{"formula": "rubidium orthovanadate", "sg": "Pnma", "xc": "ML-B3LYP", "static relative permittivity": 7.7}
{"formula": "MgVSiO₄", "sg": "Imma", "xc": "ML-DFT (r2SCAN)", "bulk modulus K [GPa]": 199}
{"formula": "Sb₄Te₂O", "sg": "R3̄m", "xc": "ML-r²SCAN+rVV10", "formation energy from the elements [eV atom⁻¹]": -0.30}
{"formula": "hafnium silicon telluride", "sg": "P4/nmm", "xc": "ML-r²SCAN+rVV10", "Drude plasma energy ħΩ_p [eV]": 3.79}
{"formula": "Si2BTe", "sg": "I-42d", "case": "(211) surface", "xc": "ML-DFT (r2SCAN)", "surface energy σ [J/m²]": 0.72}
{"formula": "amorphous (Al₂O₃)₀.₂₉₁(SiO₂)₀.₅₈₂(B₂O₃)₀.₁₂₈", "xc": "ML-r²SCAN with HSE06's shift", "remark": "a learned potential made the glass; this method failed a lab check", "predicted Tauc optical gap [eV]": 6.62}
{"formula": "FeNi12Sb3", "sg": "P4/mmm", "case": "(113) surface", "xc": "ML-DFT (r2SCAN)", "electron work function [eV]": 4.67}
{"formula": "interface of In₀.₁₂₅Ga₀.₈₇₅As₀.₆₈₇₅P₀.₃₁₂₅ with InAs₁₋ₓPₓ (x = 0.6875), (001) orientation, at the in-plane lattice constant of GaAs", "xc": "ML-HSE06+SOC", "remark": "this method failed a lab check", "valence band offset Ev(In₀.₁₂₅Ga₀.₈₇₅As₀.₆₈₇₅P₀.₃₁₂₅) − Ev(InAs₀.₃₁₂₅P₀.₆₈₇₅) [eV]": -0.05}
{"formula": "Sr2Pd3Ga2", "sg": "C2/m", "case": "(100) surface", "xc": "ML-RPBE", "E_ads(O) from RPBE [eV]": -1.20}
{"formula": "MnAu₂Sn₃", "sg": "P3m1", "case": "(112̄0) slab", "xc": "ML-DFT (r2SCAN)", "surface energy σ [J/m²]": 0.71}
{"formula": "MgNb2Co2", "sg": "P4/mbm", "xc": "ML-DFT (r2SCAN)", "bulk modulus K [GPa]": 148}
{"formula": "NaDyO₂", "sg": "Fd3̄m", "xc": "ML-hybrid DFT (HSE06)", "remark": "4f levels left out", "predicted band-gap energy [eV]": 5.81}
{"formula": "RhAl₆In", "sg": "C2/m", "xc": "ML-hybrid DFT (HSE06)", "predicted band-gap energy [eV]": 0.00}
{"formula": "SrSc₂TiS₆", "sg": "Pnma", "case": "Ca_Sr center", "xc": "ML-r²SCAN with HSE06 band edges", "remark": "further charges may be stable", "(+/0) CTL above the VBM [eV]": 0.01}
{"formula": "Sn₁₆Ge₈Te₃S₂₁", "sg": "P1̄", "xc": "ML-r²SCAN and r²SCAN+rVV10", "high-frequency dielectric constant": 14.2}
{"formula": "MoB₂ (101̄4)–Al₃Sc (111) interface", "xc": "ML-r²SCAN+rVV10", "remark": "this method failed a lab check", "interface separation energy [J/m²]": 3.00}
{"formula": "amorphous (Al₂O₃)₀.₄₈₁(SiO₂)₀.₄₇₃(Ta₂O₅)₀.₀₄₆", "xc": "an ML model of a learned potential", "mass density (ρ) [g/cm³]": 3.02}
{"formula": "MgTiV(PO₄)₃", "sg": "Cc", "xc": "ML-r²SCAN+U", "predicted band-gap energy [eV]": 1.20}
{"formula": "Sr₂RhTaO₆", "sg": "P6₃/mmc", "xc": "ML-DFT (r2SCAN)", "static relative permittivity": 25.5}
{"formula": "interface of LaGaₓSc₁₋ₓO₃ (x = 0.25) with KNbO₃, (001) orientation, at the in-plane lattice constant of BaSnO₃", "xc": "an ML model of a dielectric-dependent hybrid+SOC", "remark": "this method failed a lab check", "valence band offset Ev(LaGa₀.₂₅Sc₀.₇₅O₃) − Ev(KNbO₃) [eV]": -0.29}
{"formula": "amorphous Ge47Sb11Se24Te18", "xc": "ML-DFT (r2SCAN)", "remark": "a learned potential made the glass", "static relative permittivity": 27.0}
{"formula": "Y₃Co/amorphous ZrO₂ interface", "xc": "ML-DFT (r2SCAN)", "remark": "a learned potential made the glass", "W_sep (unrelaxed) [J/m²]": 4.26}
{"formula": "BaSi₆N₈", "sg": "Imm2", "case": "Ga_N center", "xc": "ML-r²SCAN with HSE06 band edges", "remark": "further charges may be stable", "(+/0) CTL above the VBM [eV]": 2.14}
{"formula": "SrNbSiSeO₈", "sg": "P2₁", "case": "at 300 K", "xc": "ML-r²SCAN+rVV10", "lattice thermal conductivity without isotope scattering [W m-1 K-1]": 1.61}